Approximate values from a learned model

ML-r²SCAN with HSE06 band edges gives the point defect Er_{Zr} in alpha-zirconium tungstate (remark: further charges may be stable; 4f levels left out) an E(0/-) - E_VBM of 1.45 eV.

ML-DFT-r2SCAN gives Zr2ZnAl7 (space group P-4m2) a Drude plasma frequency of 4.00 eV.

ML-r²SCAN+rVV10 predicts that the (100) surface of Zn3Te2Se (space group Cmc21) has an E_vac − E_VBM of 5.71 eV.

ML-r²SCAN, quasi-harmonic to first order gives hexagonal Cs2KP (space group P6_3/mmc) a r2SCAN-calculated average linear thermal expansivity at T = 300 K of 31.6 ppm/°C.

ML-r²SCAN+U predicts that CdGeTeO6 (space group P-31c) has an electron effective mass m* of 0.29 mₑ.

ML-DFT-r2SCAN predicts that non-crystalline Sc0.8In0.2O1.5 (remark: a learned potential made the glass) has a static k value of 19.4.

ML-r²SCAN+rVV10 with HSE06 band edges gives 1L-SnS/HfSiS (remark: this method failed a lab check) a Schottky barrier to the conduction band of 1.60 eV.

ML-DFT-r2SCAN predicts that orthorhombic Al4Cd5As4SeS4 (space group Imm2) (remark: without LO-TO splitting) has a highest-frequency Γ mode without LO–TO splitting of 422 1/cm.

ML-r²SCAN, quasi-harmonic to first order gives orthorhombic YThO2N (space group Ibca) a r2SCAN-calculated average linear thermal expansivity at T = 300 K of 6.4 ppm/°C.

ML-r²SCAN+rVV10 gives amorphous Hf67Co23Ta10 oxide (remark: a learned potential made the glass) a mass per unit volume of 8.76 g/cm³.

ML-r²SCAN+rVV10 with HSE06 band edges predicts that the Ni(110) [Fm-3m]/AlGaN2(100) [Pmc2_1] [wurtzite (11-20)] interface (remark: this method failed a lab check) has a Schottky barrier to the conduction band of 2.14 eV.

an ML model of a dielectric-dependent hybrid + spin-orbit coupling predicts that β-In0.5Ga1.5O3/β-Ga2O3 on β-Al0.5Ga1.5O3(−201) (remark: this method failed a lab check) has a valence band lineup (β-In0.5Ga1.5O3 measured from β-Ga2O3) of 0.35 eV.

ML-r²SCAN+rVV10 gives tetragonal Ag2HgSiTe4 (space group I-4) an effective mass of a hole (m*_h) of 0.53 mₑ.

ML-DFT-r2SCAN gives monoclinic MnNiSbPd3Se6(101) surface (space group P2/m) a work function of 5.19 eV.

an ML model of a learned potential gives non-crystalline MgSiOxNy (Mg:Si = 55:45, O:N = 90:10) a density (d) of 2.73 g/cm³.

ML-HSE06 + spin-orbit coupling gives an In0.8125Ga0.1875As0.4375Sb0.5625/GaSb heterostructure (substrate: GaSb(001)) (remark: this method failed a lab check) a conduction band lineup (GaSb measured from In0.8125Ga0.1875As0.4375Sb0.5625) of 0.57 eV.

ML-DFT-HSE06 predicts that monoclinic stannic chloride (space group C2/c) has an estimated VBM–CBM gap of 4.50 eV.

ML-r²SCAN, quasi-harmonic to first order predicts that tetragonal Zr3Ir4Al (space group P4/mmm) has a r2SCAN-calculated average linear thermal expansivity at T = 300 K of 8.0 ppm/°C.

ML-DFT-r2SCAN predicts that monoclinic Na2DyTcO6 (space group P2_1/c) (remark: without LO-TO splitting) has a highest-frequency Γ mode without LO–TO splitting of 820 1/cm.

ML-r²SCAN+rVV10 with HSE06 band edges predicts that the Ti2GaN(0001) [P6_3/mmc]/MgSc2S4(100) [Fd-3m] interface (remark: this method failed a lab check) has a Schottky barrier to the conduction band of 0.25 eV.

ML-r²SCAN with HSE06 band edges gives the point defect Au_{V} in tetragonal yttrium vanadate (space group I4_1/a) (at the defect's most favorable μ limit) (remark: further charges may be stable) an E_form (E_F at midgap) of 3.83 eV.

ML-r²SCAN+rVV10 predicts that orthorhombic AlPH4Cl4 (space group Pnma) has a static dielectric constant ε_0 of 4.19.

ML-r²SCAN+rVV10 with HSE06 band edges gives the point defect Al_{Sn} in tetragonal MgZnSn2As4 (space group I-4) (at the defect's most favorable μ limit) (remark: further charges may be stable) an E_form (E_F at midgap) of 0.38 eV.

ML-r²SCAN+rVV10 gives orthorhombic Ca2ZrSe4 (space group Pbam) an effective mass of a hole (m*_h) of 0.65 mₑ.